Output of a DFT surrogate for real and hypothetical materials (not simulated directly).

| Formula | Method | Remark | Result |
|---|---|---|---|
| interface of NaSbO3 with LaSc0.5Ga0.5O3 on a (001) BiAl0.25Sc0.75O3 substrate | an ML model of a dielectric-dependent hybrid + spin-orbit coupling | this method failed a lab check | VBO (NaSbO3 − LaGa0.5Sc0.5O3) -0.7 eV |
| interface of β-Ga1.75In0.25O3 with β-AlGa0.75In0.25O3 on a (010) β-Al0.75In0.5Ga0.75O3 substrate | an ML model of a dielectric-dependent hybrid + spin-orbit coupling | this method failed a lab check | VBO (β-In0.25Ga1.75O3 − β-AlIn0.25Ga0.75O3) 0.0 eV |
| interface of Pb0.5Ca0.5ZrO3 with Ba0.5Sr0.5Zr0.75Hf0.25O3 on a (001) Sr0.5Ca0.5Zr0.75Ti0.25O3 substrate | an ML model of a dielectric-dependent hybrid + spin-orbit coupling | this method failed a lab check | VBO (Ca0.5Pb0.5ZrO3 − Ba0.5Sr0.5Zr0.75Hf0.25O3) 1.5 eV |
| interface of SrSnO3 with Ca0.5Pb0.5Hf0.5Ge0.5O3 on a (001) SrTiO3 substrate | an ML model of a dielectric-dependent hybrid + spin-orbit coupling | this method failed a lab check | VBO (SrSnO3 − Ca0.5Pb0.5Hf0.5Ge0.5O3) -1.8 eV |